compound & space group & system & theory & remark & charge-state transition level (0/−1) referenced to the VBM [eV] \\
\hline
AgMg2GaS4 & I-42m & As on S's site & ML-DD-RSH-CAM & further charges may be stable & 2.25 \\
MoOS & R3m & O vacancy & ML-DD-RSH-CAM & further charges may be stable & 1.11 \\
silica & Fdd2 & O antisite on the Si site & ML-DFT-HSE06 & further charges may be stable & 3.84 \\
neodymium oxyfluoride & P4/nmm & F vacancy & ML-DD-RSH-CAM & further charges may be stable; 4f levels left out & 6.52 \\
SnCdCu2Se2S2 & Fmm2 & Br incorporated on the Se sublattice & ML-r²SCAN with HSE06 band edges & further charges may be stable & 0.95 \\
K3OCl & Pm-3m & interstitial Cl & ML-r²SCAN+rVV10 with HSE06 band edges & further charges may be stable & 0.88 \\
Sn3Ag10Zn5Tl2Se20 & Pc & Ag vacancy & ML-DFT-HSE06 & further charges may be stable & 0.06 \\
BeGeN2 & Pna21 & vanadium incorporated on the Be sublattice & ML-DFT-HSE06 & further charges may be stable & 4.36 \\
AlBa3N3 & P-1 & Al vacancy & ML-DFT-HSE06 & further charges may be stable & 1.36 \\
CdCu2GeSe2S2 & C2 & Ge vacancy & ML-DFT-HSE06 & further charges may be stable & 0.83 \\
BiCa3N & Pm-3m & Ge incorporated on the N sublattice & ML-DFT-HSE06 & further charges may be stable & 0.57 \\
BeCu2SiS4 & I-42m & N incorporated on the S sublattice & ML-r²SCAN with HSE06 band edges & further charges may be stable & 0.63 \\
MnBaLiS3 & P21/m & Mn vacancy & ML-r²SCAN+rVV10 with HSE06 band edges & further charges may be stable & 0.70 \\
ordered Mg0.25Zn0.75Se & I-42m & N incorporated on the Se sublattice & ML-DFT-HSE06 & further charges may be stable & 0.20 \\
YZnPO & R-3m & Fe on Zn's site & ML-r²SCAN with HSE06 band edges & further charges may be stable & 1.20 \\
BaAgSeF & P4/nmm & Ag vacancy & ML-DFT-HSE06 & further charges may be stable & 0.04 \\